These calculated values have been blurred a little, so none is exact

crystal, symmetry, case, theory, remark, result
4H-carborundum, -, boron-vacancy pair (BC–VC), approximate hybrid DFT (HSE06), at or just beyond a band edge in HSE06, (−1/−2) defect level below the bottom of the conduction band -0.63 eV
α-quartz SiO2, P3221, N on O's site next to interstitial Li, approximate hybrid DFT (HSE06), -, (+1/0) defect level below the bottom of the conduction band 5.61 eV